Machine-learning estimates, not calculations

When a nearest-neighbor K_i–Al_Hf pair in polar orthorhombic hafnium dioxide (space group Pca21) is calculated with ML-HSE06 hybrid DFT (remark: shallow levels aren't counted), the (+/0) defect level above the top of the valence band is 0.72 eV.